Estimates from a network trained on simulations for possibly hypothetical materials:

When the MoSi$_2$–H-terminated diamond(001) interface is calculated with ML-DFT (r2SCAN), the interface energy is 2.54 J/m². When the TaPd$_2$–AlAs(001) interface is calculated with ML-DFT (r2SCAN), the interface energy is 0.72 J/m².